Lu4AlCo2GeC2 [P4mm]; ML-r2SCAN; lowest plasmon: 16.1 eV
Sr6Ga8SiSn9Pt3Rh12 [Cmmm]; ML-r2SCAN; lowest plasmon: 13.6 eV
Sr3Tl3VSb4Rh3 [Pmmn]; ML-r2SCAN; lowest plasmon: 12.7 eV
HfTiSi [P-62m]; ML-r2SCAN; lowest plasmon: 18.3 eV
Sr2InBi2 [Cmc21]; ML-r2SCAN+rVV10; lowest plasmon: 11.1 eV
Be24V2Rh [Fm-3m]; ML-r2SCAN; lowest plasmon: 19.6 eV
Hf2ZnSi [P2_1/m]; ML-r2SCAN; lowest plasmon: 17.4 eV
Hf4CoSi3 [P4/mmm]; ML-r2SCAN; lowest plasmon: 18.7 eV